ThMgTa₄Ir₆ (P4/mmm), Va_Ir migration, path: the easiest / ML-r2SCAN on a learned potential's paths / activation barrier for hopping: 2.30 eV
Cs₂Se₃ (Cmc2₁), diffusion of interstitial Cs, ion charge: 1, path: the easiest / ML-r2SCAN+rVV10 on a learned potential's paths / activation barrier for hopping: 0.22 eV
Hf7Mo (Im-3m), Hf migration by the vacancy mechanism, path: the easiest / ML-r2SCAN on a learned potential's paths / activation barrier for hopping: 0.59 eV
Sr₃InRuO₆ (R3̄c), diffusion of interstitial Ru, ion charge: 2, path: the easiest / ML-r2SCAN on a learned potential's paths / activation barrier for hopping: 0.78 eV
CdLu2O4 (Cmcm), O migration by the vacancy mechanism, charge: -2, path: the easiest / ML-HSE06 on a learned potential's paths / activation barrier for hopping: 0.89 eV
Fe19Ge12 (C2), Fe migration by the vacancy mechanism, path: the easiest / ML-r2SCAN on a learned potential's paths / activation barrier for hopping: 1.14 eV
Al₃Si₃B₂ (P3̄m1), Va_Al migration, path: the easiest / ML-r2SCAN on a learned potential's paths / activation barrier for hopping: 0.80 eV
FrKTl4Co4F14 (R-3m), Co migration by the vacancy mechanism, charge: 1, path: the easiest / ML-r2SCAN+U on a learned potential's paths / activation barrier for hopping: 1.25 eV
In₂Co₃Se₂O₆ (Pa3̄), Va_O migration, path: the easiest / ML-HSE06 on a learned potential's paths / activation barrier for hopping: 0.95 eV
Cu2FeSnS4 (I-42m), Cu migration by the vacancy mechanism, charge: 1, path: the easiest / ML-r2SCAN on a learned potential's paths / activation barrier for hopping: 0.94 eV
WRe6Ir (P-6m2), W migration by the interstitial mechanism, path: the easiest / ML-r2SCAN on a learned potential's paths / activation barrier for hopping: 0.79 eV
NaPTeO₅ (P1̄), diffusion of interstitial Na, ion charge: 1, path: the easiest / ML-HSE06 on a learned potential's paths / activation barrier for hopping: 0.33 eV
Pa₂O₅ (P1), Va_O migration, ion charge: -2, path: the easiest / ML-HSE06 on a learned potential's paths / activation barrier for hopping: 0.56 eV
Ba₂N (R3̄m), diffusion of interstitial Ba, path: the easiest / ML-r2SCAN+rVV10 on a learned potential's paths / activation barrier for hopping: 0.25 eV
Ca2CdTeO6 (P21/c), Ca migration by the vacancy mechanism, charge: 2, path: the easiest / ML-r2SCAN on a learned potential's paths / activation barrier for hopping: 2.26 eV
WReON₃H₂ (Pm), Va_O migration, ion charge: -2, path: the easiest / ML-HSE06 on a learned potential's paths / activation barrier for hopping: 2.57 eV
La₃Ag₂Pd₃Rh₂Au₈ (R3̄m), Va_Pd migration, path: the easiest / ML-r2SCAN on a learned potential's paths / activation barrier for hopping: 1.21 eV
ordered K₁.₅Li₁.₅P (R3̄m), diffusion of interstitial Li, ion charge: 2, path: the easiest / ML-r2SCAN+rVV10 on a learned potential's paths / activation barrier for hopping: 0.40 eV
Cu₂ZnTiSe₄ (I4̄2m), Va_Ti migration, ion charge: 2, path: the easiest / ML-HSE06 on a learned potential's paths / activation barrier for hopping: 1.12 eV
Mg₇VO₈ (Pmmm), Va_O migration, ion charge: -2, path: the easiest / ML-r2SCAN on a learned potential's paths / activation barrier for hopping: 2.56 eV
Li₄IrN₂ (P6₃/mmc), Va_N migration, path: the easiest / ML-r2SCAN on a learned potential's paths / activation barrier for hopping: 1.90 eV
Ti₂MoIn (R3c), diffusion of interstitial Mo, path: the easiest / ML-r2SCAN on a learned potential's paths / activation barrier for hopping: 0.39 eV
ZrMn (Pm3̄m), Va_Mn migration, path: the easiest / ML-r2SCAN on a learned potential's paths / activation barrier for hopping: 0.72 eV
ordered Ge₀.₂₅Sn₀.₇₅Te (P4̄3m), Va_Sn migration, ion charge: 2, path: the easiest / ML-r2SCAN+rVV10 on a learned potential's paths / activation barrier for hopping: 1.01 eV